AgLaSr2Te3Se (space group P2/m, no. 10) / ML-r2SCAN + spin-orbit coupling / r²SCAN energy gap with spin-orbit interaction: 0.94 eV
Rb5Si4Te20As6 (space group P-1, no. 2) / ML-r2SCAN + spin-orbit coupling / r²SCAN energy gap with spin-orbit interaction: 0.69 eV
Rb2C2 (space group P-62m) / ML-r2SCAN + spin-orbit coupling / r²SCAN energy gap with spin-orbit interaction: 3.56 eV
Cu2B2O5 (space group P1, no. 1) / ML-r2SCAN + spin-orbit coupling / r²SCAN energy gap with spin-orbit interaction: 1.25 eV
K7Ca5Pa3Po14Se2 (space group Cm) / ML-r2SCAN + spin-orbit coupling / r²SCAN energy gap with spin-orbit interaction: 0.36 eV
C12H9ClZr4O3 (space group Cc, no. 9) / ML-r2SCAN + spin-orbit coupling / r²SCAN energy gap with spin-orbit interaction: 2.24 eV
Li2BeO4H4 (space group P21/c, no. 14) / ML-r2SCAN + spin-orbit coupling / r²SCAN energy gap with spin-orbit interaction: 5.89 eV
barium zinc aluminum oxide (BaZn3Al2O7) (space group P63mc, no. 186) / ML-r2SCAN + spin-orbit coupling / r²SCAN energy gap with spin-orbit interaction: 3.01 eV
Sr15Y3Sc2Sb15 (space group C2/c) / ML-r2SCAN + spin-orbit coupling / r²SCAN energy gap with spin-orbit interaction: 0.60 eV
ZnMg3Rb4Te2O12 (space group Pm, no. 6) / ML-r2SCAN + spin-orbit coupling / r²SCAN energy gap with spin-orbit interaction: 2.76 eV
Ca8H2P4O (space group I4/mmm, no. 139) / ML-r2SCAN + spin-orbit coupling / r²SCAN energy gap with spin-orbit interaction: 1.59 eV
C12H12O2Te2 (space group P-1) / ML-r2SCAN + spin-orbit coupling / r²SCAN energy gap with spin-orbit interaction: 1.94 eV
strontium lithium cadmium oxide (Sr3Li8CdO8) (space group P-3m1, no. 164) / ML-r2SCAN + spin-orbit coupling / r²SCAN energy gap with spin-orbit interaction: 3.76 eV
C9H10BF3N3P (space group P21, no. 4) / ML-r2SCAN + spin-orbit coupling / r²SCAN energy gap with spin-orbit interaction: 3.51 eV
rubidium gallium arsenide (Rb2GaAs2) (space group P21/c, no. 14) / ML-r2SCAN + spin-orbit coupling / r²SCAN energy gap with spin-orbit interaction: 1.37 eV
Pb2Sc6Se8S3 (space group C2/m, no. 12) / ML-r2SCAN + spin-orbit coupling / r²SCAN energy gap with spin-orbit interaction: 1.19 eV
lanthanum scandium indium oxide (La2ScInO6) (space group Pc, no. 7) / ML-r2SCAN + spin-orbit coupling / r²SCAN energy gap with spin-orbit interaction: 4.57 eV
lithium cobalt hydride (Li5CoH8) (space group Cmmm, no. 65) / ML-r2SCAN + spin-orbit coupling / r²SCAN energy gap with spin-orbit interaction: 2.34 eV
C18H16FNO (space group P21) / ML-r2SCAN + spin-orbit coupling / r²SCAN energy gap with spin-orbit interaction: 3.35 eV
Na2SrAt4 (space group Pbcm) / ML-r2SCAN + spin-orbit coupling / r²SCAN energy gap with spin-orbit interaction: 2.51 eV
barium titanium oxide (Ba6TiO8) (space group Fm-3m, no. 225) / ML-r2SCAN + spin-orbit coupling / r²SCAN energy gap with spin-orbit interaction: 2.44 eV
silver zinc bromide (AgZnBr3) (space group Cmc21, no. 36) / ML-r2SCAN + spin-orbit coupling / r²SCAN energy gap with spin-orbit interaction: 2.59 eV
C19H18N2O (space group Cc, no. 9) / ML-r2SCAN + spin-orbit coupling / r²SCAN energy gap with spin-orbit interaction: 3.18 eV
cobalt fluoride (CoF2) (space group C2/c, no. 15) / ML-r2SCAN + spin-orbit coupling / r²SCAN energy gap with spin-orbit interaction: 2.16 eV